# Estimates from a network trained on simulations for materials that may not exist (not calculations)

ML-r²SCAN+rVV10 run on 65SiO2–30TiO2–5MgO glass (mol%) (remark: a learned potential made the glass) finished: Young's modulus = 68 GPa
ML-r²SCAN+rVV10 run on Si0.59Y0.24Al0.17O1.419N0.25 glass (remark: a learned potential made the glass) finished: Young's modulus = 106 GPa